# Machine-learning estimates for materials that may not exist

LaSb4AsS9 (P4322) by ML-r2SCAN => hole effective mass 2.11 m_0
Li₃Al₂AsP₂ (P3̄, No. 147) by ML-r²SCAN+rVV10 => hole effective mass 0.74 m_0
Ag₂InAsSe₄ (P1, No. 1) by ML-r2SCAN => hole effective mass 0.60 m_0
Ba₂AlO₂SI (P2₁/m, No. 11) by ML-r²SCAN+rVV10 => hole effective mass 1.55 m_0
Bi8CoSi7O28 (P1) by ML-r2SCAN => hole effective mass 4.0 m_0
MgHg₂S₃ (Imm2, No. 44) by ML-r²SCAN+rVV10 => hole effective mass 0.84 m_0
Pd₃V₂S₈ (Pbam, No. 55) by ML-HSE06 => hole effective mass 1.40 m_0
Na₂Sr₄(O₂)₅ (C2/m, No. 12) by ML-r2SCAN => hole effective mass 3.7 m_0
C₁₄H₁₈F₂N₆O₆ (P1̄, No. 2) by ML-r²SCAN+rVV10 => hole effective mass 11.6 m_0
Mn₃Cu₅Si₂Bi₆O₂₄ (C2/c, No. 15) by ML-r²SCAN+U => hole effective mass 7.1 m_0
Ba3Ta2O8 (Cmce) by ML-r2SCAN => hole effective mass 6.2 m_0
BaFe₂Te₄ (I4/m, No. 87) by ML-r2SCAN => hole effective mass 0.76 m_0
Bi2ZnCrO6 (P1) by ML-r²SCAN+U => hole effective mass 2.83 m_0
Y₂Te₂S (Immm, No. 71) by ML-r²SCAN+rVV10 => hole effective mass 0.41 m_0
ScSbO₄ (P2₁/c, No. 14) by ML-r2SCAN => hole effective mass 2.01 m_0
Na₃PbF₇ (Cm, No. 8) by ML-r2SCAN => hole effective mass 10.3 m_0
Si₂C₄S₃O₂₁ (Pna2₁, No. 33) by ML-r²SCAN+U+rVV10 => hole effective mass 18.5 m_0
Cs₂AgAsBr₆ (R3̄, No. 148) by ML-r²SCAN+rVV10 => hole effective mass 0.43 m_0
CaFeVMo₃O₁₄ (P2₁, No. 4) by ML-r²SCAN+U => hole effective mass 17.2 m_0
Li₂VO₂(PO₄) (Pna2₁, No. 33) by ML-r2SCAN => hole effective mass 8.6 m_0
Tl2Au2US4 (C2/m) by ML-r2SCAN => hole effective mass 2.70 m_0
TiNiTeO₆ (C2/c, No. 15) by ML-r2SCAN => hole effective mass 4.5 m_0
La₄PtO₈ (C2/m, No. 12) by ML-r²SCAN+U => hole effective mass 3.7 m_0
LaVS₄ (I4₁/acd, No. 142) by ML-r²SCAN+rVV10 => hole effective mass 1.64 m_0
RbVOCl₄ (C2, No. 5) by ML-r²SCAN+rVV10 => hole effective mass 3.5 m_0
Na₅Sr₃Li₃₃Mg₂Bi₄P₁₂ (C2, No. 5) by ML-r²SCAN+rVV10 => hole effective mass 0.66 m_0
NaZr₂NiF₁₁ (C2/m, No. 12) by ML-r²SCAN+U => hole effective mass 26.0 m_0
Ba₂Ca₂BiSbSe (I4mm, No. 107) by ML-r²SCAN+rVV10 => hole effective mass 0.45 m_0
KH₃ (Cmcm, No. 63) by ML-r2SCAN => hole effective mass 1.88 m_0
ZnBe₃Te₄ (P4̄3m, No. 215) by ML-r2SCAN => hole effective mass 0.45 m_0
Be₇Zn₇CrNiO₁₆ (P1̄, No. 2) by ML-r²SCAN+U => hole effective mass 9.6 m_0
Ca14Y2Ti7FeGe8O48 (P21/c) by ML-HSE06 with spin-orbit coupling where it matters, averaged at 300 K, over all directions => direction-averaged hole mass from HSE06 21.2 m_0